Approximate values from a learned model for known or invented materials (not simulated directly)

At the ML-DFT (r2SCAN) level, LiTlF4 in I41/a shows a predicted energy gap of 3.32 eV.
At the ML-hybrid DFT (HSE06) level, PS2Se2Tl(101) surface in C2 (from the bulk band edges) shows a VBM depth below vacuum of 6.14 eV.